Na3PaO4 [C2/c]
functional: ML-DFT-r2SCAN
average linear thermal expansivity at T = 300 K: 18 ppm/K

Hf3V2 [Cc]
functional: ML-DFT-r2SCAN
average linear thermal expansivity at T = 300 K: 8 ppm/K